{"formula": "HfCo2I8", "sg": "C2/m, monoclinic", "xc": "ML-r2SCAN+U", "effective mass of holes [mₑ]": 2.40}
{"formula": "ordered Sr2Ge0.5Si0.5", "sg": "R-3m, rhombohedral", "case": "(10-11) face", "xc": "ML-r2SCAN", "surface energy [J m⁻²]": 0.53}
{"formula": "SnI2", "sg": "R-3m, rhombohedral", "case": "absolute temperature 300 K", "xc": "ML-r2SCAN+rVV10", "κL (isotopically pure) [W m⁻¹ K⁻¹]": 0.88}
{"formula": "Na3Ag2SrCl9", "sg": "P-3m1, trigonal", "xc": "ML-HSE06", "estimated band gap Eg [eV]": 0.00}
{"formula": "Gd3GaO6", "sg": "Cmc21", "case": "Ga and Gd on each other's sites, charge: 0", "xc": "ML-r2SCAN", "formation energy of a pair of neighbouring anti-site defects [eV]": 2.45}
{"formula": "amorphous Sb30Ga22S48", "xc": "ML-r2SCAN+D3", "remark": "a learned potential made the glass", "energy of formation (E_form) [eV per atom]": -0.39}
{"formula": "PbTi2GaSc3O11", "sg": "P6_3mc, hexagonal", "case": "temperature: 300", "xc": "ML-r2SCAN", "isotope-pure κph at T = 300 K, averaged over directions (BTE, r2SCAN) [W m⁻¹ K⁻¹]": 2.08}
{"formula": "ordered In0.5Ga1.5O3", "sg": "P-1, triclinic", "case": "substitutional magnesium on the indium site, at the allowed chemical potentials that minimize its formation energy", "xc": "ML-r2SCAN with HSE06 band edges", "remark": "further charges may be stable", "ΔHf (EF = E_VBM + Eg/2) [eV]": 1.17}
{"formula": "MgNi3Bi", "sg": "P2/m, monoclinic", "xc": "ML-r2SCAN", "plasma frequency [eV]": 3.69}
{"formula": "YHgInTiO6", "sg": "Pc, monoclinic", "xc": "ML-r2SCANh", "electronic dielectric constant": 5.09}
{"formula": "Tb8Sc4NiRu2C6", "sg": "F-43m, cubic", "xc": "ML-r2SCAN", "bulk modulus K [GPa]": 101}
{"formula": "Ba4SbAsO", "sg": "I4mm, tetragonal", "case": "vacancy on the oxygen sublattice", "xc": "ML-HSE06", "remark": "further charges may be stable", "(1+/0) thermodynamic transition level above the valence band edge [eV]": 1.27}